These calculated values have been blurred a little, so none is exact

bixbyite O3Y2, Zr_Y–O_i | approximate DFT-HSE06 | association energy for Fermi energy at the conduction band edge (positive = bound) -0.16 eV
zinc-blende SZn, Ag_Zn center | approximate DFT-HSE06 | (0/1+) charge transition level above the VBM 0.61 eV
HfO2 [Pca21], F on O's site next to interstitial O | approximate DFT-HSE06 (remark: F_O–O_i(-1) has rearranged away from the named sites) | association energy for F_O[1+] + O_i[2-] → (F_O-O_i)[1-] (positive = bound) 0.63 eV
bixbyite O3Sc2, Si_Sc–H_i | approximate DFT-HSE06 | association energy for Si_Sc[1+] + H_i[1+] → (Si_Sc-H_i)[2+] (positive = bound) 0.65 eV
O2Si [#154], interstitial Au diffusion, α-quartz, q=-1 | approximate DFT-HSE06 | barrier to migration in the [0 0 1] direction 0.55 eV
beta-N4Si3, Si_N–V_N | approximate DFT-HSE06 | association energy for Si_N[1-] + V_N[1-] → (Si_N-V_N)[2-] (positive = bound) 1.64 eV
wurtzite AlN, C_N–Zr_Al | approximate DFT-HSE06 (remark: at or just beyond a band edge in HSE06) | (2-/1-) charge transition level above the VBM 5.79 eV
GaInO4Zn [#10], Mg_Zn–F_i, ordered alloy structure | approximate DFT-HSE06 (remark: Mg_Zn–F_i can rearrange into a lower defect; F_i can rearrange into a lower defect) | association energy for Mg_Zn[0] + F_i[0] → (Mg_Zn-F_i)[0] (positive = bound) 0.39 eV
ordered Hf0.5Zr0.5O2 [#7], interstitial Zn diffusion, ordered ferroelectric, q=0 | approximate DFT-r2SCAN | barrier to migration in the [1 0 0] direction 1.16 eV
ordered In0.5Ga0.5As [#115], interstitial Ge diffusion, ordered zinc-blende, q=+2 | approximate DFT-HSE06 | Em in the (0 0 1) plane 1.39 eV
Ge-I, Al_Ge–N_Ge | approximate DFT-HSE06 | association energy for Al_Ge[1-] + N_Ge[1+] → (Al_Ge-N_Ge)[0] (positive = bound) 1.33 eV
hexagonal GaN, As_N–Zn_Ga | approximate DFT-HSE06 (remark: As_N–Zn_Ga can rearrange into a lower defect) | association energy for Fermi energy at the conduction band edge (positive = bound) 0.22 eV
BN [F-43m], O migration by the interstitial mechanism, zinc-blende, charge 0 | approximate DFT-r2SCAN | E_mig for 3D diffusion 2.39 eV
4H-CSi, Cl_C–Sc_Si | approximate DFT-HSE06 | association energy for Cl_C[1-] + Sc_Si[1-] → (Cl_C-Sc_Si)[2-] (positive = bound) 0.96 eV
Si-I, C_i–F_i | approximate DFT-HSE06 (remark: at or just beyond a band edge in HSE06) | (0/2+) charge transition level above the VBM -0.32 eV
rutile O2Sn [#136], Sb_Sn–V_Sn | approximate DFT-HSE06 (remark: Sb_Sn–v_Sn can rearrange into a lower defect) | (3-/2-) charge transition level above the VBM 2.42 eV
LiO3Ta [#161], interstitial Hf diffusion, rhombohedral, q=+4 | approximate DFT-r2SCAN | Em in the (0 0 1) plane 4.74 eV
anatase (O2Ti), Mg_Ti–N_O | approximate DFT-HSE06 | (3-/0) charge transition level above the VBM 2.84 eV
A-type La2O3, Al_La–Al_La | approximate DFT-HSE06 | association energy for Al_La[0] + Al_La[1+] → (Al_La-Al_La)[1+] (positive = bound) -0.21 eV
monoclinic O2Zr, V_O–H_i | approximate DFT-HSE06 (remark: the atom fills the vacancy) | association energy for V_O[0] + H_i[1+] → (V_O-H_i)[1+] (positive = bound) 2.73 eV
zinc-blende Si0.5Ge0.5, C_Si–P_Ge, ordered alloy structure | approximate DFT-HSE06 (remark: C_Si–P_Ge(0) can rearrange into a lower defect; C_Si–P_Ge(-1) can rearrange into a lower defect) | (1-/0) charge transition level above the VBM 0.84 eV
B1 MgO, Sc_Mg–H_i | approximate DFT-HSE06 | (0/2+) charge transition level above the VBM 4.03 eV
monoclinic Ga2O3, F_O–In_Ga | approximate DFT-HSE06 | association energy for Fermi energy at the conduction band edge (positive = bound) -0.08 eV
Rh [#225], interstitial O diffusion, fcc | approximate DFT-r2SCAN | E_mig for 3D diffusion 1.36 eV
zircon (O4SiZr), V_O–H_i | approximate DFT-HSE06 (remark: the atom fills the vacancy) | association energy for V_O[0] + H_i[1+] → (V_O-H_i)[1+] (positive = bound) 1.76 eV
α-OSn [#129], Y_Sn–V_O | approximate DFT-HSE06 (remark: Y_Sn–v_O(+3) has rearranged away from the named sites; Y_Sn–v_O(+1) has rearranged away from the named sites) | (1+/3+) charge transition level below the CBM 0.17 eV
wurtzite ZnO [P63mc], F on O's site next to Mg on Zn's site | approximate DFT-HSE06 | association energy for neutral defects (positive = bound) -0.13 eV
cubic diamond (C), Ge_C–H_i | approximate DFT-HSE06 (remark: Ge_C–H_i(0) is lower with its parts further apart) | (1-/0) charge transition level above the VBM 3.99 eV
InP [#216], V_In-mediated Hf_In diffusion, zinc-blende, q=-2 | approximate DFT-r2SCAN | E_mig for 3D diffusion 1.41 eV
zinc-blende GaP [F-43m], O on P's site next to Zn on Ga's site | approximate DFT-HSE06 | association energy for Fermi energy at mid-gap (positive = bound) 0.92 eV
c-In2O3, Al_In–N_O | approximate DFT-HSE06 | (1+/2+) charge transition level above the VBM 2.15 eV